Estimated by a model fitted to DFT

A nearest-neighbor pair of a Cl atom at an interstitial site and P substituting for O in wurtzite ZnO (P63mc) was studied in estimated HSE06, where its association energy for P_O(0) + Cl_i(+1) → P_O–Cl_i(+1) equals 0.71 eV.

Within ML-predicted HSE06, F substituting for O paired with Ni at an interstitial site at nearest-neighbour distance in baddeleyite-type HfO2 is found to have an energy gain upon F_O(+1) + Ni_i(0) → F_O–Ni_i(+1) of 0.21 eV.

Substitutional Ti on the Zn sublattice paired with W replacing a Zn atom in zinc-blende ZnTe was studied in ML-estimated HSE06 (remark: shallow levels aren't counted), where its energy of the +1/0 transition above the valence band top equals 0.9 eV.

Si_i in the +1 charge state in zinc-blende GaAs was studied in estimated r2SCAN, where its migration energy equals 0.86 eV.

Within surrogate HSE06, Mn at an Al site beside Be replacing an Al atom in α-Al2O3 (R-3c) is found to have an energy lowering upon pairing, Be_Al(-1) + Mn_Al(-2) → Be_Al–Mn_Al(-3) of -0.67 eV.

Within estimated HSE06, the Cl_O substitutional defect adjacent to substitutional Zn on the Zr site in monoclinic ZrO2 is found to have a pair binding energy at total charge -1 of 1.81 eV.

Within ML-predicted HSE06, a Cr interstitial next to an extra, interstitial H atom in germanium is found to have a pair binding energy at total charge +1 of 1.64 eV.

Within ML-predicted HSE06, an interstitial F atom and Ta substituting for Ga on neighbouring sites in InGaZnO4 (P2/m) (an ordered alloy) is found to have a binding energy when E_F lies at mid-gap of 1 eV.

Be interstitial, q = +2 in bixbyite Sc2O3 was studied in ML-predicted r2SCAN, where its migration barrier equals 1.91 eV.

Substitutional B on the Ga sublattice paired with substitutional Sn on the Ga sublattice in beta-Ga2O3 was studied in ML-estimated HSE06 (remark: shallow levels aren't counted), where its transition level for +2/+1 relative to the VBM equals 0.24 eV.

Interstitial As diffusion in GaP (F-43m) (zinc-blende, charge +1) was studied in ML-r2SCAN, where its rate-limiting migration barrier equals 0.63 eV.

Within estimated HSE06, the Mn-on-C substitution as a nearest neighbour of O on the Si sublattice in 4H-SiC (P63mc) (remark: shallow levels aren't counted) is found to have a +2/+1 charge-state transition energy above the VBM of 0.56 eV.